Machine-learning estimates, not calculations

When Be on Al's site next to P on Al's site in wurtzite AlN (space group P63mc) is calculated with ML-predicted HSE06 hybrid DFT, the binding energy (positive if they attract) (Fermi level at the valence band's top) is 0.2 eV.

We ran ML-predicted HSE06 hybrid DFT on Ca on Al's site next to Cu on La's site in rhombohedral LaAlO3 (space group R-3c) and found that its binding energy (positive if they attract) (Fermi level at the conduction band's bottom) is 0.27 eV.

When the phosphorus–phosphorus complex (P_In–P_O) in cubic In2O3 is calculated with ML-estimated HSE06 hybrid DFT, the binding energy (positive if they attract) (P_In(+2) + P_O(-1) → P_In–P_O(+1)) is 2.25 eV.

When the nitrogen–chlorine complex (N_As–Cl_i) in cubic GaAs is calculated with ML-predicted HSE06 hybrid DFT, the binding energy (positive if they attract) (N_As(0) + Cl_i(0) → N_As–Cl_i(0)) is 0.72 eV.

When the hydrogen–potassium complex (H_i–K_i) in C (space group Fd-3m) is calculated with ML-predicted HSE06 hybrid DFT, the binding energy (positive if they attract) (H_i(0) + K_i(+1) → H_i–K_i(+1)) is 0.44 eV.

When the hafnium–hydrogen complex (Hf_Zn–H_i) in B4 ZnO is calculated with ML-HSE06 hybrid DFT, the binding energy (positive if they attract) (Hf_Zn(+2) + H_i(+1) + 2 e⁻ → Hf_Zn–H_i(+1)) is -0.4 eV.

When the chlorine–magnesium complex (Cl_N–Mg_B) in h-BN (space group P6_3/mmc) is calculated with ML-HSE06 hybrid DFT, the binding energy (positive if they attract) (Cl_N(0) + Mg_B(-1) → Cl_N–Mg_B(-1)) is 1.59 eV.

When the barium–hydrogen complex (Ba_Si–H_i) in quartz (SiO2) (space group P3_221) is calculated with ML-predicted HSE06 hybrid DFT, the binding energy (positive if they attract) (Ba_Si(-1) + H_i(+1) → Ba_Si–H_i(0)) is 3.02 eV.

We ran ML-predicted HSE06 hybrid DFT on B on C's site next to interstitial Na in 3C-SiC (space group F-43m) and found that its binding energy (positive if they attract) (Fermi level at mid-gap) is 0.9 eV.

When the chlorine–molybdenum complex (Cl_O–Mo_Al) in sapphire (Al2O3) is calculated with ML-estimated HSE06 hybrid DFT, the binding energy (positive if they attract) (between neutral defects) is 2.94 eV.

When N on O's site next to interstitial Ni in monoclinic HfO2 (space group P21/c) is calculated with surrogate HSE06 hybrid DFT, the binding energy (positive if they attract) (Fermi level at the conduction band's bottom) is -0.04 eV.

When the arsenic–molybdenum complex (As_N–Mo_Ga) in wurtzite GaN (space group P6_3mc) is calculated with ML-predicted HSE06 hybrid DFT, the binding energy (positive if they attract) (As_N(0) + Mo_Ga(+1) → As_N–Mo_Ga(+1)) is 0.53 eV.

We ran ML-HSE06 hybrid DFT on the boron–potassium complex (B_Ti–K_i) in anatase TiO2 (space group I4_1/amd) and found that its binding energy (positive if they attract) (Fermi level at the host's own trapped hole's level) is 0.49 eV.

We ran estimated HSE06 hybrid DFT on Cd on Zr's site next to interstitial vanadium (V, which isn't a vacancy) in monoclinic ZrO2 (space group P21/c) and found that its binding energy (positive if they attract) (Cd_Zr(-2) + vanadium_i(+1) → Cd_Zr–vanadium_i(-1)) is 1.01 eV.

We ran surrogate HSE06 hybrid DFT on the magnesium–tantalum complex (Mg_Sc–Ta_Sc) in cubic Sc2O3 (space group Ia-3) and found that its binding energy (positive if they attract) (between neutral defects) is 4.4 eV.

We ran ML-HSE06 hybrid DFT on the platinum–silicon complex (Pt_Si–Si_i) in Si-I and found that its binding energy (positive if they attract) (Pt_Si(-1) + Si_i(0) → Pt_Si–Si_i(-1)) is 2.42 eV.

We ran ML-estimated HSE06 hybrid DFT on the carbon–copper complex (C_Mg–Cu_i) in MgO (space group Fm-3m) and found that its binding energy (positive if they attract) (C_Mg(-2) + Cu_i(0) → C_Mg–Cu_i(-2)) is 4.19 eV.

We ran surrogate HSE06 hybrid DFT on the zirconium–vacancy complex (Zr_Zn–v_Te) in zinc blende ZnTe and found that its binding energy (positive if they attract) (Zr_Zn(0) + v_Te(0) → Zr_Zn–v_Te(0)) is 0.66 eV.

When As on Ge's site next to Zn on Ge's site in rutile GeO2 (space group P42/mnm) is calculated with ML-HSE06 hybrid DFT, the binding energy (positive if they attract) (Fermi level at the valence band's top) is 0.11 eV.

We ran ML-predicted HSE06 hybrid DFT on the silver–silicon complex (Ag_Si–Si_N) in sinoite (Si2N2O) and found that its binding energy (positive if they attract) (Fermi level at the valence band's top) is 6.53 eV.

When the aluminum–niobium complex (Al_In–Nb_In) in zinc blende InP (space group F-43m) is calculated with ML-HSE06 hybrid DFT, the binding energy (positive if they attract) (Al_In(0) + Nb_In(+1) → Al_In–Nb_In(+1)) is -0.02 eV.

When the boron–carbon complex (B_Ge–C_Ge) in zinc blende SiGe (space group F-43m) (alloy in an ordered configuration) is calculated with ML-estimated HSE06 hybrid DFT, the binding energy (positive if they attract) (B_Ge(-1) + C_Ge(0) → B_Ge–C_Ge(-1)) is -0.27 eV.

We ran ML-estimated HSE06 hybrid DFT on the germanium–zinc complex (Ge_Ga–Zn_Ga) in monoclinic Ga2O3 and found that its binding energy (positive if they attract) (Ge_Ga(+1) + Zn_Ga(0) → Ge_Ga–Zn_Ga(+1)) is 0.15 eV.

When Ge on In's site next to interstitial N in InGaZnO4 (space group P2/m) (an ordered alloy) is calculated with ML-estimated HSE06 hybrid DFT, the binding energy (positive if they attract) (Ge_In(+1) + N_i(0) → Ge_In–N_i(+1)) is 0.24 eV.